Estimated by a model fitted to DFT

Task: estimate the ML-estimated HSE06 result for a C_O substitution paired with Sr on the Hf site in HfZrO4 (space group Pc) (an ordered alloy) (remark: shallow levels aren't counted).
Answer: -1/-2 level relative to the VBM 3.5 eV